Predictions of a model fitted to DFT for known or invented materials.

1. Al2MgSc6 in No. 136: ML-r2SCAN, quasi-harmonic to first order mean linear thermal expansion coefficient at 300 K from r2SCAN 11.1 10⁻⁶/K
2. SrNb4O6 (001) [P4/mmm] on a ZnS (100) [F-43m] substrate: ML-r2SCAN+rVV10 with HSE06 band edges (remark: this method failed a lab check) n-type SBH 0.77 eV